Estimates, from a fitted model

Columns: ML-estimated incompressibility [GPa]; ML-estimated formation enthalpy [eV/atom]
Ir3Ni (Cmcm) is 305, 0.00
Fe2.775Tb0.15Ca0.081Mg0.069Al1.9Si3O12 is 178, -2.81
Gd3LuV4O16 is 128, -3.15
CaReH9 is 29.4, -0.20
CsCrP2O7 is 55, -2.53
Ca5SrO6 is 109, -3.25
NbNiGe is 185, -0.52
Rb2Cd2O3 is 49.7, -1.32
Fe3As is 121, -0.13
In4Pd (R-3m) is 61, -0.30
Gd2Si4O11 is 102, -3.40
TbP3 is 77, -0.90
Fe0.99Ni0.01 is 159, 0.01
LuMoPt is 171, -0.64
Co2O3 is 236, -1.27
Cu3N0.392Ta0.588O0.05 is 173, -0.06